# Values estimated by a neural network for real and hypothetical materials

- amorphous Ta0.5Si0.31Hf0.19Ox: ML-r2SCAN+rVV10 (remark: a learned potential made the glass) elastic modulus 84 GPa
- amorphous Ga0.3Se0.29Ti0.21As0.2: ML-r2SCAN+rVV10 (remark: a learned potential made the glass) elastic modulus 59 GPa
- amorphous Te0.62Ge0.26Si0.07S0.05: ML-r2SCAN+rVV10 (remark: a learned potential made the glass) elastic modulus 21 GPa
- amorphous Co76P16Ta8: ML-r²SCAN (remark: a learned potential made the glass; the modulus is about 15% above a fully relaxed glass's) elastic modulus 169 GPa
- amorphous Na0.4Hf0.33P0.27Ox: ML-r2SCAN+rVV10 (remark: a learned potential made the glass) elastic modulus 63 GPa
- amorphous Hf0.77Al0.19Ti0.04Ox: ML-r2SCAN+rVV10 (remark: a learned potential made the glass) elastic modulus 151 GPa
- amorphous Al0.7Nb0.24Ni0.06: ML-r²SCAN (remark: a learned potential made the glass; the modulus is about 15% above a fully relaxed glass's) elastic modulus 138 GPa
- amorphous As31Si53Se16: ML-r2SCAN+rVV10 (remark: a learned potential made the glass) elastic modulus 54 GPa
- amorphous Ba61P39 oxide: ML-r2SCAN+rVV10 (remark: a learned potential made the glass) elastic modulus 40 GPa
- amorphous silicon strontium oxynitride (Si0.88Sr0.12O0.752N0.752): ML-r2SCAN+rVV10 (remark: a learned potential made the glass) elastic modulus 133 GPa
- amorphous Fe0.59B0.22W0.19: ML-r²SCAN (remark: a learned potential made the glass; the modulus is about 15% above a fully relaxed glass's) elastic modulus 195 GPa
- amorphous Se0.63Te0.22Ge0.15: ML-r2SCAN+rVV10 (remark: a learned potential made the glass) elastic modulus 15 GPa
- amorphous S50La40Mg10 oxide: ML-r2SCAN+rVV10 (remark: a learned potential made the glass) elastic modulus 56 GPa
- amorphous In0.4Sb0.34Te0.16Al0.1: ML-r2SCAN+rVV10 (remark: a learned potential made the glass) elastic modulus 39 GPa
- amorphous Si0.49Ti0.27Na0.12B0.12Ox: ML-r2SCAN+rVV10 (remark: a learned potential made the glass) elastic modulus 58 GPa
- amorphous Ta0.39Al0.32Zr0.19Nb0.1Ox: ML-r2SCAN+rVV10 (remark: a learned potential made the glass) elastic modulus 110 GPa
- amorphous Si0.77P0.12Al0.11Ox: ML-r2SCAN+rVV10 (remark: a learned potential made the glass) elastic modulus 67 GPa
- amorphous Sn40Zn31In16Ga13 oxide: ML-r2SCAN+rVV10 (remark: a learned potential made the glass) elastic modulus 115 GPa
- amorphous Zr0.51Al0.33Si0.16Ox: ML-r2SCAN+rVV10 (remark: a learned potential made the glass) elastic modulus 128 GPa
- amorphous In63Zr19Sn18 oxide: ML-r2SCAN+rVV10 (remark: a learned potential made the glass) elastic modulus 115 GPa
- amorphous Fe60Co23B17: ML-r²SCAN (remark: a learned potential made the glass; the modulus is about 15% above a fully relaxed glass's) elastic modulus 171 GPa
- amorphous Ni78B18P4: ML-r²SCAN (remark: a learned potential made the glass; the modulus is about 15% above a fully relaxed glass's) elastic modulus 130 GPa
- amorphous silicon zirconium oxynitride (Si0.87Zr0.13O0.396N1.07): ML-r2SCAN+rVV10 (remark: a learned potential made the glass) elastic modulus 192 GPa
- amorphous silicon hafnium oxide (Hf/(Si+Hf) = 0.08): ML-r2SCAN+rVV10 (remark: a learned potential made the glass) elastic modulus 69 GPa